Machine-learning estimates, not calculations

ML-estimated r2SCAN+rVV10 run on PtP2(110) [Pa-3] on Bi2S3(100) [Pnma] finished: work of separation = 0.7 J/m²
ML-estimated r2SCAN+rVV10 run on MgPd(110) [Pm-3m] on LiGa(110) [Fd-3m] finished: work of separation = 2.1 J/m²
ML-estimated r2SCAN+rVV10 run on Rh(110) [Fm-3m] on SnO2(110) [P4_2/mnm] (remark: this method failed a lab check: work of separation) finished: work of separation = 1.8 J/m²
ML-estimated r2SCAN+rVV10 run on Cmce Ga(001) on Fd-3m MgCu2(111) finished: work of separation = 2.6 J/m²
ML-estimated r2SCAN+rVV10 run on Mg(0001) deposited on Ti-terminated TiB2(0001) (remark: this method has passed no lab check, and failed one on pairs that react) finished: work of separation = 2.7 J/m²
ML-estimated r2SCAN+rVV10 run on Li(110) on LaScO3(001) (orthorhombic perovskite structure) (remark: this method failed a lab check: a work of adhesion's change between two substrates) finished: work of separation = 1.1 J/m²
ML-estimated r2SCAN+rVV10 run on V6Si5(110) [Ibam] on Mg2SiO4(100) [Pnma] (remark: this method failed a lab check: work of separation) finished: work of separation = 0.8 J/m²
ML-estimated r2SCAN+rVV10 run on CoAl(110) on MgWO4(010) (wolframite structure) (remark: this method failed a lab check: a work of adhesion's change between two substrates) finished: work of separation = 0.8 J/m²
ML-estimated r2SCAN+rVV10 run on F-43m ZnSe(110) on C2/m HgCdO2(11-1) finished: work of separation = 0.6 J/m²
ML-estimated r2SCAN+rVV10 run on CoPt(100) [P4/mmm] on Cu3Sn(100) [Pmmn] finished: work of separation = 3.2 J/m²
ML-estimated r2SCAN+rVV10 run on NbB2(10-11) [P6/mmm] on PbTiO3(100) [P4mm] (remark: this method failed a lab check: work of separation) finished: work of separation = 1.6 J/m²
ML-estimated r2SCAN+rVV10 run on TiB2(0001) [P6/mmm] on TiIr3(110) [Pm-3m] finished: work of separation = 6.6 J/m²
ML-estimated r2SCAN+rVV10 run on AgAlO2(10-10) [P6_3/mmc] on SiGe(110) [F-43m] finished: work of separation = 1.1 J/m²
ML-estimated r2SCAN+rVV10 run on Pt(100) [Fm-3m] on FeNi(100) [P4/mmm] finished: work of separation = 5.3 J/m²
ML-estimated r2SCAN+rVV10 run on In(001) [I4/mmm] on LaZn5(0001) [P6/mmm] finished: work of separation = 1.8 J/m²
ML-estimated r2SCAN+rVV10 run on Co(10-10) [P6_3/mmc] on PdCu3(110) [Pm-3m] finished: work of separation = 3.1 J/m²
ML-estimated r2SCAN+rVV10 run on WS2(0001) [P6_3/mmc] on SnSb2Te4(0001) [R-3m] finished: work of separation = 0.2 J/m²
ML-estimated r2SCAN+rVV10 run on AuZn(110) [Pm-3m] on NiF2(110) [P4_2/mnm] (remark: this method failed a lab check: work of separation) finished: work of separation = 0.7 J/m²
ML-estimated r2SCAN+rVV10 run on CaAg(001) [Cmcm] on Ag3Sn(100) [Pmmn] finished: work of separation = 1.7 J/m²
ML-estimated r2SCAN+rVV10 run on Mo(110) on IrO2(101) (rutile structure) (remark: this method has passed no lab check, and failed one on pairs that react) finished: work of separation = 4.9 J/m²
ML-estimated r2SCAN+rVV10 run on NbRh3(111) [Pm-3m] on GaF3(0001) [R-3c] (remark: this method failed a lab check: work of separation) finished: work of separation = 2 J/m²
ML-estimated r2SCAN+rVV10 run on Ag(110) [Fm-3m] on CaF2(111) [Fm-3m] (remark: this method failed a lab check: work of separation) finished: work of separation = 0.4 J/m²
ML-estimated r2SCAN+rVV10 run on Mo2C(101) [Pbcn] on Ag(110) [Fm-3m] finished: work of separation = 2.6 J/m²
ML-estimated r2SCAN+rVV10 run on ThN(100) [Fm-3m] on Cs(110) [Im-3m] finished: work of separation = 0.3 J/m²
ML-estimated r2SCAN+rVV10 run on P63/mmc Zn(0001) on Pbcn Mo2C(111) finished: work of separation = 3.1 J/m²
ML-estimated r2SCAN+rVV10 run on RbI(110) [Fm-3m] on Ag2BaSnS4(001) [I222] finished: work of separation = 0.3 J/m²
ML-estimated r2SCAN+rVV10 run on OsAl2(001) [I4/mmm] on Sb2Te3(0001) [R-3m] finished: work of separation = 1 J/m²
ML-estimated r2SCAN+rVV10 run on CsPbBr3(010) [Pnma] on TiNiSn(110) [F-43m] finished: work of separation = 1.1 J/m²
ML-estimated r2SCAN+rVV10 run on LaBr3(10-10) [P6_3/m] on RbTmS2(0001) [R-3m] finished: work of separation = 0.2 J/m²
ML-estimated r2SCAN+rVV10 run on C2/c NdNbO4(22-1) on P-1 Bi4O7(010) finished: work of separation = 0.8 J/m²
ML-estimated r2SCAN+rVV10 run on C2/m TaSb2(20-1) on I4/m Ti5Te4(110) finished: work of separation = 1 J/m²
ML-estimated r2SCAN+rVV10 run on BaMg2As2(0001) [P-3m1] on TiO2(112) [I4_1/amd] finished: work of separation = 0.8 J/m²